ML estimates for real and hypothetical materials.

Q: What does ML-r2SCAN give for a-Cu48Co39Nb7Ta6 (remark: a learned potential made the glass; the modulus is about 15% above a fully relaxed glass's)?
A: The Young's modulus of elasticity is 123 GPa.

Q: What does ML-r2SCAN+rVV10 give for non-crystalline C28N20Si52 (mass density 2.398 g cm⁻³) (remark: a learned potential made the glass)?
A: The Young's modulus of elasticity is 177 GPa.

Q: What does ML-r2SCAN+rVV10 give for non-crystalline Al0.66B0.23Si0.11O0.62N0.62 (remark: a learned potential made the glass)?
A: The Young's modulus of elasticity is 176 GPa.

Task: estimate the ML-r2SCAN+rVV10 result for amorphous C44H24B32 at 2.374 g/cm³ (remark: a learned potential made the glass).
Answer: Young's modulus of elasticity 314 GPa

Task: estimate the ML-r2SCAN result for a-Co78Ta12Ni10 (remark: a learned potential made the glass; the modulus is about 15% above a fully relaxed glass's).
Answer: Young's modulus of elasticity 164 GPa

Task: estimate the ML-r2SCAN+rVV10 result for non-crystalline Al2O3-La2O3-B2O3 (molar ratio 82:11:7) (remark: a learned potential made the glass).
Answer: Young's modulus of elasticity 130 GPa

Task: estimate the ML-r2SCAN+rVV10 result for non-crystalline Se67Ga19Ge14 (remark: a learned potential made the glass).
Answer: Young's modulus of elasticity 21.7 GPa

Task: estimate the ML-r2SCAN+rVV10 result for non-crystalline TiO2–La2O3 (67.5 mol% TiO2, 32.5 mol% La2O3) (remark: a learned potential made the glass).
Answer: Young's modulus of elasticity 96 GPa